Formula; Symmetry; System; Theory; Result
Zr₃BN₅; P6̄, #174; calculated at 300 K; ML-DFT (r2SCAN); kL (no isotope scattering) 8.4 W/m-K
Be₃Bi₂S₆; P2₁/c, #14; calculated at 300 K; ML-DFT (r2SCAN); kL (no isotope scattering) 1.97 W/m-K
TiZnSiO₅; C2/m, #12; calculated at 300 K; ML-DFT (r2SCAN); kL (no isotope scattering) 3.6 W/m-K
BaZnTi₂O₆; C2/c, #15; calculated at 300 K; ML-DFT (r2SCAN); kL (no isotope scattering) 2.18 W/m-K
Lu₂Os₂O₇ pyrochlore; -; calculated at 300 K; ML-DFT (r2SCAN); kL (no isotope scattering) 3.7 W/m-K
AgCdGaTe₃; Cm, #8; -; ML-DFT (r2SCAN); isotropic average of the lattice thermal conductivity tensor at room temperature without isotopic disorder (phonon Boltzmann equation, r2SCAN meta-GGA) 1.84 W/m-K
Rb₃BS₃; P2₁/c, #14; calculated at 300 K; ML-r²SCAN+rVV10; kL (no isotope scattering) 0.46 W/m-K
InAl₂As₃; Cmc2₁, #36; temperature: 300; ML-r²SCAN+rVV10; isotropic average of the lattice thermal conductivity tensor at room temperature without isotopic disorder (phonon Boltzmann equation, r2SCAN meta-GGA) 21.1 W/m-K